formula, space group, system, method, remark, result
a-Si₀.₅₆B₀.₂₆Zr₀.₁₈O₁.₈₇, -, -, ML-r2SCAN with HSE06's shift, a learned potential made the glass; this method failed a lab check, predicted optical band gap (Tauc) 6.0 eV
CaIrIn3, I4mm, -, ML-r²SCAN, -, predicted energy gap 0.0 eV
1L WSSe (S side down) on a thallium(0001) electrode, -, -, ML-r2SCAN+rVV10 with HSE06 band edges, this method failed a lab check, φBn 0.2 eV
Ni3V5Te8, Pm, -, ML-r2SCAN+rVV10, -, predicted energy gap 0.0 eV
a-Sb₀.₀₇Te₀.₄₅Se₀.₄₈, -, -, ML-r2SCAN+rVV10, a learned potential made the glass, Young's modulus E 17 GPa
C₈H₈O₂, "P2₁/c, No. 14", S_O center, ML-r2SCAN+rVV10 with HSE06 band edges, further charges may be stable, charge-state transition level (+/0) referenced to the VBM 0.3 eV
Zn2SeS, R3m, "Bi on Se's site, in the growth that favours it most", ML-r2SCAN with HSE06 band edges, further charges may be stable, energy of defect formation with the Fermi level at the gap centre 1.7 eV
Sr₅Mn₂O₉, "C2/m, No. 12", -, ML-r2SCAN+U and HSE06, -, static εr 18
a-Sc₀.₅₅Zr₀.₄₅O₁.₇₂₅, -, -, ML-r2SCAN+rVV10, a learned potential made the glass, formation energy E_f -3.7 eV atom⁻¹
Zr₄GaFe₃N₃, "Pmn2₁, No. 31", -, ML-r²SCAN, -, electrical resistivity at 300 K 77 μΩ-cm
amorphous Y53Si39Sr8 oxide, -, -, ML-r²SCAN, a learned potential made the glass, static dielectric constant 12
Cs₃CePu₂Te₆, "C2/m, No. 12", -, ML-r2SCAN+rVV10, -, hole effective mass 11 mₑ